## 1L HfSe2 contacted by Ta2Se
ML-r2SCAN+rVV10 results
unrelaxed work of separation: 0.38 J/m²

## 1L WSSe (Se side down) contacted by TaN(110)
ML-r2SCAN+rVV10 results
unrelaxed work of separation: 1.15 J/m²

## 1L MoSSe (Se side down) contacted by In(001)
ML-r2SCAN+rVV10 results
unrelaxed work of separation: 0.41 J/m²

## monolayer WSe2 on Y(10-10)
ML-r2SCAN+rVV10 results
unrelaxed work of separation: 1.91 J/m²

## monolayer SnO on CoSi2(111)
ML-r2SCAN+rVV10 results
unrelaxed work of separation: 1.21 J/m²

## 1L GaS contacted by Zn(0001)
ML-r2SCAN+rVV10 results
unrelaxed work of separation: 0.32 J/m²

## 1L ZrNCl contacted by VSe2
ML-r2SCAN+rVV10 results
unrelaxed work of separation: 0.24 J/m²

## 1L Bi2Te3 contacted by Ta2Se
ML-r2SCAN+rVV10 results
unrelaxed work of separation: 0.30 J/m²